# A fitted model's guesses for possibly hypothetical materials (not first-principles results)

SrAg2F4 in C2/m, (001) surface / ML-DFT (r2SCAN) / γ$_{surf}$ 0.30 J m⁻²
BaGeP$_2$ in P4$_1$2$_1$2 / ML-DFT (r2SCAN) / ε$_{inf}$ 9.1
Si$_{0.63}$Ta$_{0.2}$Ti$_{0.17}$O$_{1.25}$N$_{0.56}$ glass / ML-DFT (r2SCAN) (remark: a learned potential made the glass) / per-atom formation energy -2.28 eV per atom
TaTi2In2Mo in F-43m / ML-DFT (r2SCAN) / predicted E$_{gap}$ 0.00 eV